Surrogate-model predictions

When C2 Ni5Ge3(100) on Fm-3m ScN(100) is calculated with ML-r2SCAN+rVV10 (remark: this method failed a lab check: work of separation), the work per unit area to separate the interface into two free surfaces is 2.33 J/m².